Surrogate-model predictions

Si (silicon), Al–Pd complex (AlSi–PdSi) by ML-estimated HSE06 -> pairing energy for neutral defects (positive if bound) 1.27 eV
monoclinic HfO2 (space group P21/c), Li on Hf's site next to Ti on Hf's site by ML-estimated HSE06 -> pairing energy for Li(Hf) (q = -1) + Ti(Hf) (q = 0) ⇌ (Li(Hf)-Ti(Hf)) (q = -1) (positive if bound) 0.42 eV
beta-gallium oxide, Mo–Zn complex (MoGa–ZnGa) by ML-HSE06 -> pairing energy for neutral defects (positive if bound) 2.68 eV
α-quartz silica, C–Fe complex (C(Si)–Fe(i)) by ML-HSE06 -> pairing energy for C(Si) (q = 0) + Fe(i) (q = +1) ⇌ (C(Si)-Fe(i)) (q = +1) (positive if bound) 0.81 eV
zircon-type hafnium silicate, Ge–Nb complex (GeHf–NbSi) by ML-estimated HSE06 -> pairing energy for Ge(Hf) (q = 0) + Nb(Si) (q = +1) ⇌ (Ge(Hf)-Nb(Si)) (q = +1) (positive if bound) 0.46 eV
zinc-blende silicon carbide, B–Co complex (B(C)–Co(i)) by estimated HSE06 -> pairing energy for neutral defects (positive if bound) 2.56 eV
MgO (magnesium oxide), C–Ge complex (CMg–GeMg) by ML-estimated HSE06 -> pairing energy for C(Mg) (q = 0) + Ge(Mg) (q = 0) ⇌ (C(Mg)-Ge(Mg)) (q = 0) (positive if bound) 2.33 eV
monoclinic zirconia, Mo–K complex (Mo(Zr)–K(i)) by surrogate HSE06 -> pairing energy for Fermi level at the host's own trapped hole's level (positive if bound) -0.14 eV
bixbyite indium oxide (space group Ia-3), C–vacancy complex (CIn–VO) by ML-predicted HSE06 -> pairing energy for neutral defects (positive if bound) 1.24 eV
2H-WS2 (space group P63/mmc), Cd on W's site next to Nb on W's site by ML-estimated HSE06 -> pairing energy for Fermi energy at mid-gap (positive if bound) -0.44 eV
zinc-blende ZnS, O–Si complex (OS–SiZn) by ML-HSE06 -> pairing energy for O(S) (q = 0) + Si(Zn) (q = 0) ⇌ (O(S)-Si(Zn)) (q = 0) (positive if bound) 0.84 eV
ordered Hf0.5Zr0.5O2 (space group Pc), K–La complex (KHf–LaZr), ordered alloy by ML-predicted HSE06 -> pairing energy for K(Hf) (q = -3) + La(Zr) (q = -1) ⇌ (K(Hf)-La(Zr)) (q = -4) (positive if bound) -0.2 eV
bixbyite scandium oxide, F–Li complex (FO–LiSc) by ML-predicted HSE06 -> pairing energy for F(O) (q = +1) + Li(Sc) (q = 0) ⇌ (F(O)-Li(Sc)) (q = +1) (positive if bound) 0.56 eV
GaN (gallium nitride), Be–Cr complex (Be(i)–Cr(i)) by ML-HSE06 -> pairing energy for Be(i) (q = +2) + Cr(i) (q = 0) + e⁻ ⇌ (Be(i)-Cr(i)) (q = +1) (positive if bound) 0.96 eV
zinc-blende boron arsenide, F–Si complex (FAs–SiAs) by ML-estimated HSE06 -> pairing energy for F(As) (q = +2) + Si(As) (q = -1) ⇌ (F(As)-Si(As)) (q = +1) (positive if bound) 1.04 eV
GaP (gallium phosphide), vacancy–Be complex (V(P)–Be(i)) by surrogate HSE06 -> pairing energy for Fermi energy at the valence band edge (positive if bound) -0.02 eV